These calculated values have been blurred a little, so none is exact

| compound | system | method | transition level above valence band (0/-1) [eV] |
|---|---|---|---|
| corundum (Al2O3) | (Zn_Al + Ti_Al) complex | approximate HSE06 | 4.57 |